Approximate values from a learned model for materials that may not exist (not first-principles results):

Crystal & Symmetry & Case & Theory & Remark & Result \\
\hline
amorphous Si65Ba22B8Ti5 oxide & - & - & ML-r2SCAN+rVV10 & a learned potential made the glass & Young's modulus 52.0 GPa \\
ScAg contact on Ge(110) & - & - & ML-r2SCAN with HSE06 band edges & this method failed a lab check & electron barrier 0.45 eV \\
tetragonal Ga2SiS & I-42d, tetragonal & Mg_Ga defect & ML-r2SCAN with HSE06 band edges & further charges may be stable & transition level above valence band (0/-1) 0.72 eV \\
Cd2SnSiP4 & I-4 & Al on Si's site & ML-hybrid DFT (HSE06) & further charges may be stable & transition level above valence band (0/-1) 0.05 eV \\
VS2–1L PtTe2 interface & - & - & ML-r2SCAN+rVV10 with HSE06 band edges & this method failed a lab check & electron barrier 0.91 eV \\
Al3Ta on amorphous HfO2 with 7 O/nm² between them & - & - & ML-DFT (r2SCAN) & a learned potential made the glass; this method failed a lab check & effective work function 3.52 eV \\
tetragonal MoB2 & I4/mmm, tetragonal & B_i diffusion, path: the easiest & ML-r2SCAN on a learned potential's paths & - & migration barrier 0.83 eV \\
hexagonal Sr2Fe12P7 & P-6, hexagonal & (10-10) surface & ML-RPBE & - & adsorption energy of H by RPBE -0.68 eV \\
orthorhombic MnSbO2(PO4) & Pbcn, orthorhombic & - & ML-r2SCAN+U and HSE06 & - & electronic permittivity 3.11 \\
monoclinic K2SrLa4O7 & Cc, monoclinic & - & ML-r2SCAN+rVV10 & - & shear modulus 38.1 GPa \\
tetragonal La2MnPd3P4 & P-4m2, tetragonal & - & ML-DFT (r2SCAN) & - & energy of formation -1.07 eV/atom \\
orthorhombic AgIn5Ga2 & Cmcm, orthorhombic & - & ML-DFT (r2SCAN) & - & bulk modulus 49.4 GPa \\